Calculated results with some random noise added

According to approximate HSE06 hybrid DFT, Sn on Hf's site next to Sr on Hf's site in monoclinic HfO2 [P21/c] (remark: the host may rearrange around Sn_Hf–Sr_Hf(+1); a lower state of Sn_Hf–Sr_Hf(+1) may be missing; the host may rearrange around Sr_Hf(+1)) has a binding energy of the complex for Sn_Hf^0 + Sr_Hf^+1 ⇌ (Sn_Hf-Sr_Hf)^+1 (energy released on pairing) of 0.3 eV.